ML estimates for possibly hypothetical materials

* Ag3Hg3Mg3Al2BTe12 (space group I-4): ML-DFT-HSE06 predicted band gap 1.6 eV